| compound | functional | Schottky barrier height for electrons [eV] |
|---|---|---|
| Rh(111) deposited on rock salt-structured NaCl(001) | ML-r2SCAN+rVV10 with HSE06 band edges | 2.98 |
| CuZn(110) deposited on cubic perovskite-structured KMgF3(110) | ML-r2SCAN+rVV10 with HSE06 band edges | 3.46 |